Surrogate-model predictions

According to surrogate r2SCAN+rVV10, Al(111) in contact with scheelite-structured PbWO4(001) (remark: this method failed a lab check: a work of adhesion's change between two substrates) has a work of separation of 1 J/m².

At the surrogate r2SCAN+rVV10 level, a film of cubic SrTl(100) on rhombohedral NaBiO3(0001) (remark: this method failed a lab check: work of separation) shows a work of separation of 4 J/m².

According to surrogate r2SCAN+rVV10, R-3m MoB2(01-12) on Pbam Ti9Se2(100) has a work of separation of 5 J/m².

According to surrogate r2SCAN+rVV10, a film of rhombohedral Ca2PI(10-14) on cubic LiBr(100) has a work of separation of 0.4 J/m².

At the surrogate r2SCAN+rVV10 level, a film of η′-Cu6Sn5(110) on cubic TiIr3(110) shows a work of separation of 4 J/m².

At the surrogate r2SCAN+rVV10 level, a film of antiperovskite Ti3AlN(100) on CsCl-type LiTl(100) shows a work of separation of 1.6 J/m².

At the surrogate r2SCAN+rVV10 level, a film of orthorhombic FeP2(001) on orthorhombic PtF4(110) shows a work of separation of 1.8 J/m².

According to surrogate r2SCAN+rVV10, Li(110) in contact with B-terminated aluminium diboride-structured ZrB2(0001) (remark: this method has passed no lab check, and failed one on pairs that react) has a work of separation of 4.4 J/m².

According to surrogate r2SCAN+rVV10, a film of tetragonal Ti4O5(101) on rhombohedral LiPb(11-20) has a work of separation of 1.7 J/m².

According to surrogate r2SCAN+rVV10, Pm-3m YZn(111) on Im-3m Mo(111) has a work of separation of 3.5 J/m².

At the surrogate r2SCAN+rVV10 level, a film of fcc Al(100) on β-Mo2N(101) shows a work of separation of 4.4 J/m².

At the surrogate r2SCAN+rVV10 level, CuAu(101) on ZrO2(210) (polar orthorhombic hafnia structure) (remark: this method failed a lab check: a work of adhesion's change between two substrates) shows a work of separation of 0.8 J/m².

At the surrogate r2SCAN+rVV10 level, a film of orthorhombic SrSn(001) on orthorhombic SrCaSi(001) (remark: this method failed a lab check: work of separation) shows a work of separation of 0.9 J/m².

According to surrogate r2SCAN+rVV10, a film of Heusler Co2MnGe(100) on tetragonal Pt3Ge(101) has a work of separation of 3.9 J/m².

At the surrogate r2SCAN+rVV10 level, a film of hexagonal Pt2Si3(0001) on tetragonal Ba2ZnN2(110) (remark: this method failed a lab check: work of separation) shows a work of separation of 2 J/m².

According to surrogate r2SCAN+rVV10, a film of C15 ZrW2(110) on orthorhombic SrRuO3(010) has a work of separation of 4.8 J/m².

According to surrogate r2SCAN+rVV10, Pnma PtSi(101) on I41/amd HfSiO4(100) (remark: this method failed a lab check: work of separation) has a work of separation of 0.9 J/m².

According to surrogate r2SCAN+rVV10, a film of fcc Ag(111) on tetragonal Ag2BaGeS4(110) (remark: this method failed a lab check: work of separation) has a work of separation of 1 J/m².

According to surrogate r2SCAN+rVV10, P6222 NbGe2(10-10) on Pmc21 ScAlN2(010) [wurtzite (10-10)] (remark: this method failed a lab check: work of separation) has a work of separation of 2.6 J/m².

At the surrogate r2SCAN+rVV10 level, Pnma CaTiO3(001) on Pna21 ZnGeN2(010) shows a work of separation of 1.5 J/m².

At the surrogate r2SCAN+rVV10 level, a film of orthorhombic PtGeSe(010) on trigonal SrMg2As2(10-11) shows a work of separation of 0.6 J/m².

According to surrogate r2SCAN+rVV10, a film of WC-type ZrTe(10-11) on C15 PrMg2(111) has a work of separation of 1.9 J/m².

At the surrogate r2SCAN+rVV10 level, a film of orthorhombic HfTe5(010) on AlB2-type YbSi2(11-20) shows a work of separation of 0.6 J/m².

At the surrogate r2SCAN+rVV10 level, a film of cubic LaPt2(110) on hexagonal Ta4AlC3(0001) shows a work of separation of 3.9 J/m².